Approximate values from a learned model for known or invented materials

ML-r2SCAN meta-GGA gives Sr3BiMg2O6 (space group C2/m) a formation energy of -2.47 eV per atom.
ML-r²SCAN+rVV10 predicts that Rb4FI3 (space group Cmmm) has a formation energy of -1.97 eV per atom.
ML-r2SCAN meta-GGA gives Hf2Ag2Ge (space group P4mm) an estimated band gap of 0.00 eV.
ML-r2SCAN meta-GGA predicts that Sn2MoO7 (100) (space group P2_1) has an ionization potential of 8.20 eV.
ML-r2SCAN meta-GGA gives mu-Nb7Fe6 a plasma frequency of 2.21 eV.
ML-r²SCAN+rVV10 predicts that Cu (001) on antifluorite-structured Li2O (111) (remark: this method failed a lab check) has a work of separation of 0.67 J/m².
ML-RPBE gives K2Ni3Se4 (001) (space group Fddd) an adsorption energy of H by RPBE of 0.78 eV.
ML-r2SCAN meta-GGA predicts that a neutral vacant N site in Ni3Mo2N4 (space group Pc) (N-rich limit) has a formation energy of 1.15 eV.